Machine-learning estimates, not calculations

## monoclinic HfO2, substitutional Mo on the Hf site in the first coordination shell of Ag occupying one Hf site
surrogate HSE06 results
Fermi-level-dependent binding energy at the conduction band's bottom: -0.72 eV